Surrogate-model predictions

Formula & Theory & Remark & Interfacial work of separation [J/m^2] \\
\hline
Fd-3m YRh2(100) on Pbca HfO2(010) & ML-r2SCAN+rVV10 & this method failed a lab check: work of separation & 2.3 \\
Fm-3m NbN(100) on R3c BiFeO3(11-20) & ML-r2SCAN+rVV10 & this method failed a lab check: work of separation & 2.1 \\